Crystal; Symmetry; Case; Functional; Result
Mg5Si2S7; Cc; Mg and Si on each other's sites, charge: 0; ML-r2SCAN meta-GGA; energy required to interchange two atoms on nearby lattice sites 1.18 eV
Co2ScB2; I4/mmm; -; ML-r2SCAN meta-GGA; estimated energy band gap 0.00 eV
RbPdAlS4; I4/mcm; -; ML-r²SCAN+rVV10; estimated energy band gap 1.16 eV
C14H12Br2S3; P-1; -; ML-r²SCAN+rVV10; hole effective mass m_p* 5.9 m_e